A fitted model's guesses for possibly hypothetical materials (not simulated directly)

Formula, Space group, System, Theory, Effective mass of electrons [m0]
Cd1 F6 Rb2 Tl2, "C2/m, monoclinic", -, ML-DFT (r2SCAN), 0.68
Cs1 F6 Tc1, "R-3m, rhombohedral", -, ML-DFT (r2SCAN), 13.3
Ag3 Cd1 F6, "P2_1/c, monoclinic", -, ML-r2SCAN+rVV10, 14.2
CsGd2CuSeS3, Cmcm, -, ML-r2SCAN+rVV10, 0.69
Ge1 I8 Na6, "Fm-3m, cubic", -, ML-r2SCAN+rVV10, 0.58
Cs2 F18 K3 Lu3 Tl4, "P-1, triclinic", -, ML-DFT (r2SCAN), 0.94
CuAl3Sb2Se2, P-4m2, -, ML-r2SCAN+rVV10, 0.218
Li7MgTcAgCl14, Cmmm, -, "ML-r2SCAN, over all directions", 8.6
C15H14ClN3O5, "P-1, triclinic", -, ML-r2SCAN+rVV10, 9.2
Cu1 Ge1 I2 O10, "P2_12_12_1, orthorhombic", -, ML-DFT (r2SCAN), 7.3
Ge1 Na4 Ni1 O6, "C2, monoclinic", -, ML-r2SCAN+U, 4.0
Br8 Cd3 Mg1, "R-3m, rhombohedral", -, ML-r2SCAN+rVV10, 0.32
ZnBe15O16, P3m1, -, ML-DFT (r2SCAN), 0.60
VSi2B4SbO12, Imm2, -, ML-r2SCAN+U, 10.2
C20H40Ag2N2O6Se8, "P-1, triclinic", -, ML-r2SCAN+rVV10, 3.2
AlGeTaO6, Cm, -, ML-DFT (r2SCAN), 1.03
Lu4Si2O7Se3, I41/amd, -, ML-DFT (r2SCAN), 1.41
Mg5(PO4)3Br, C2221, -, ML-DFT (r2SCAN), 0.46
Rb2MoI3Br2Cl, P-1, -, ML-r2SCAN+U+rVV10, 2.02
Cl2 Mg1, "P4_2/mnm, tetragonal", -, ML-r2SCAN+rVV10, 0.39
Cs2InGdO4, Fmmm, -, ML-DFT (r2SCAN), 0.43
F1 Ge4 Li1 N8 Sr4, "P4nc, tetragonal", -, ML-DFT (r2SCAN), 0.34
Mo(PO4)N, P1, -, ML-r2SCAN+rVV10, 2.60
Rb4NaVMoO8, P1, -, ML-r2SCAN+rVV10, 12.6
Ac1 K1 Te2, "R-3m, rhombohedral", carriers: electrons, "ML-HSE06 with spin-orbit coupling where it matters, over all directions", 0.48
O5 P1 Sc1 V1, "C2/c, monoclinic", -, ML-r2SCAN+U, 2.09
Mg1 Mn1 O3 Sr1, "Pbcn, orthorhombic", -, ML-r2SCAN+U, 0.42
K3NaRb2Cl6, C2/m, -, ML-r2SCAN+rVV10, 0.44
Ag2 Ba2 Dy2 Se3 Te3, "P-1, triclinic", -, ML-r2SCAN+rVV10, 0.58
Br8 Ga2 K1 Na1, "R-3, rhombohedral", -, ML-r2SCAN+rVV10, 0.47
C22H32S2NiO10, "P1, triclinic", -, ML-r2SCAN+rVV10, 21.5
Br4 Eu1 K1, "Imm2, orthorhombic", -, ML-r2SCAN+rVV10, 8.4